Formula & Space group & System & Functional & Remark & E_form (mid-gap Fermi level, growth conditions favoring the defect) [eV] \\
\hline
Sn₂GeSi & I4̄2d & Oᵢ defect & an ML model of the study of a defect (r2SCAN, against HSE06's band edges) & further charges may be stable & 2.21 \\